A fitted model's guesses for possibly hypothetical materials (not first-principles results)

ML-HSE06, on the structure from r2SCAN+U gives TaTiO3(OH) (Pmc21) an ε∞ of 4.80.
ML-r²SCAN gives BVO4 (I-4) a r2SCAN electronic dielectric constant of 3.40.
ML-r2SCAN+U and HSE06 predicts that RaMgZnNi3F12 (P-1) has an ε∞ of 2.33.
ML-r²SCAN gives Zr3Rh4Bi4 (I-42m) an ε∞ of 19.3.
ML-HSE06 gives lithium scandium pyrophosphate (P2_1) an ε∞ of 2.57.
ML-HSE06, on the structure from r2SCAN gives Mn3YO6 (Ia-3) an ε∞ of 4.73.
ML-r2SCAN0 gives Ca5Si8O21 (P2) an ε∞ of 2.50.
ML-r²SCAN gives Sc7In2BN10 (P-1) a r2SCAN electronic dielectric constant of 8.1.
ML-r2SCANh predicts that Y2Bi4Se3O6 (P4/nmm) has an ε∞ of 9.2.
ML-HSE06, on the structure from r2SCAN+rVV10 gives Cs2NdTbTe4 (R-3m) an electronic contribution to the relative permittivity at the HSE06 level of 5.77.
ML-r2SCAN+rVV10 and HSE06 predicts that PbCd(SO4)(OH)2 (P2_1/m) has an ε∞ of 3.20.
ML-HSE06 gives K3MoO3(AsO4) (P-31m) an ε∞ of 2.70.
ML-HSE06 gives zinc diiodide (P-3m1) an ε∞ of 4.94.
ML-r²SCAN gives Sr2MoO5 (Pnma) an ε∞ of 4.25.
ML-r2SCAN and r2SCAN+rVV10 gives Sr3InP3 (Cmce) an ε∞ of 7.59.
ML-r2SCAN+rVV10 and HSE06 gives Li2PuBr6 (P-1) an ε∞ of 3.72.